Surrogate-model predictions

Calculations on I-42m Zr3GeO8(001) on P4/mmm K2PdCl4(001) with estimated r²SCAN+rVV10 yield a work of separation of 0.3 J/m². With estimated r²SCAN+rVV10, we obtain for body-centered tetragonal In(001) grown on tetragonal ZnSnAs2(110) (remark: this method failed a lab check: work of separation) a work of separation of 0.8 J/m². Calculations on hexagonal Hf5Si3(10-11) grown on Td-WTe2(001) with estimated r²SCAN+rVV10 yield a work of separation of 1.3 J/m². Calculations on hexagonal Na3Sb(0001) grown on rhombohedral Bi2Te3(0001) with estimated r²SCAN+rVV10 yield a work of separation of 0.5 J/m².